Surrogate-model predictions

Formula & Space group & System & Method & Remark & Result \\
\hline
ZnO & - & complex of a Mg dopant on a Zn site and a Cl dopant on an O site & ML-predicted HSE & - & complex binding energy for E$_F$ = E$_v$ + E$_g$/2 (positive = bound) -0.11 eV \\
monoclinic HfO2 & P21/c & P on O's site next to interstitial O & ML-estimated HSE & shallow levels aren't counted & transition level ε(5+/3+) measured from the VBM 1.44 eV \\
bixbyite In2O3 & Ia-3 & Al on In's site next to Se on O's site & ML-HSE & shallow levels aren't counted & transition level ε(4+/2+) measured from the VBM 0.88 eV \\
2H-WS$_2$ & P6$_3$/mmc, no. 194 & complex of a Sr dopant on a W site and a Se dopant on a S site & ML-estimated HSE & shallow levels aren't counted & acceptor ionization energy (0/1−) 0.5 eV \\